compound  symmetry  system  method  remark  result
Pnna BiNbO4(100) on Fd-3m La2Hf2O7(110)  -  -  ML-r²SCAN+rVV10 with HSE06 band edges  -  valence band lineup (BiNbO₄ measured from La₂Hf₂O₇) -0.1 eV
ZnV₃C  Pm-3m  -  ML-r2SCAN  -  plasma frequency 2.2 eV
NbGe2  Cmcm  (010) surface  ML-BEEF-vdW, on RPBE's structures  -  OH adsorption energy (BEEF-vdW) -0.1 eV
ZrZn/3C-SiC(110) Schottky junction  -  -  ML-r²SCAN with HSE06 band edges  this method failed a lab check  ΦBn 0.5 eV
Zn4SeTe3  R3m  -  ML-r2SCAN  without LO-TO splitting  maximum zone-center phonon frequency (no LO-TO splitting) 215 cm^-1
PtRh₆Ni₅(010) surface  Cmmm  -  an ML model of the study of adsorption in HSE06 (starting from r²SCAN's structures)  -  energy of oxygen adsorption with the Heyd–Scuseria–Ernzerhof (HSE06) functional 0.4 eV
Ga₄ZrMg(114) surface  I4/mcm  -  ML-RPBE  -  electron work function 3.9 eV
GdSr₃Sb₃  Pm  -  ML-r²SCAN+rVV10  -  average lattice thermal conductivity κL at 300 K without isotope scattering (Boltzmann transport equation, r2SCAN) 1.6 W/m·K
SnAuMg₄  Pnma  -  ML-r2SCAN  without LO-TO splitting  maximum zone-center phonon frequency (no LO-TO splitting) 270 cm^-1
TlYSe2  R-3m  -  ML-r²SCAN+rVV10  without LO-TO splitting  maximum zone-center phonon frequency (no LO-TO splitting) 192 cm^-1
amorphous La76Al24 oxynitride with 16% N  -  -  ML-r²SCAN with HSE06's shift  a learned potential made the glass; this method failed a lab check  estimated Tauc gap energy ET 3.5 eV
CuMg2AlSe4  I-4  (112) surface  ML-r²SCAN+rVV10  -  ionisation energy 5.3 eV
TlCs₄I₂Br  P2/m  -  ML-r²SCAN+rVV10  -  effective mass of electrons 0.6 m₀
Cd₄HgSe₅  P3m1  -  ML-r²SCAN and r²SCAN+rVV10  -  high-frequency dielectric constant ε∞ 7.5
GeSbSe2I  R-3m  (0001) surface  ML-r2SCAN  -  ionisation energy 5.5 eV
BiSnZr₆  Pm-3  -  ML-r2SCAN  -  estimated band-gap energy 0.0 eV
Mo₂ZrO₈  C2/m  Cl_O  ML-r²SCAN+rVV10 with HSE06 band edges  further charges may be stable  E(+/0) - E_VBM 3.4 eV
C  R-3m  dilute F_C  ML-r²SCAN+rVV10  -  solution energy relative to the elemental solute 4.1 eV
TbSF  P4/nmm  Zr on Tb's site  ML-HSE06  further charges may be stable; 4f levels left out  E(+/0) - E_VBM 2.0 eV
Ga₇BiAg₁₆B₈S₃₂  I-4  -  ML-r2SCAN  -  electronic dielectric permittivity εel (r2SCAN meta-GGA) 7.2
Au₃PSe₄(0001) surface  P-3m1  -  ML-r2SCAN  -  ionisation energy 5.7 eV
Al₂₇AsP₂₆  F-43m  Mg_Al  ML-HSE06  further charges may be stable  E(0/-) - E_VBM 0.2 eV
AlAu₂Y₂(001) surface  P4/mbm  -  ML-r2SCAN  -  surface formation energy 1.3 J/m2
Si₀.₈P₀.₂O₁.₃/InAs stack  -  -  ML-r²SCAN with hybrid band edges  a learned potential made the glass; this method failed a lab check  conduction band offset (Si₀.₈P₀.₂O₁.₃ minus InAs) 5.1 eV